# ML estimates for real and hypothetical materials

When a neutral indium vacancy defect in SrCuInF7 [C2/c] (under indium-rich conditions) is calculated with ML-r2SCAN, the formation enthalpy is 9.76 eV.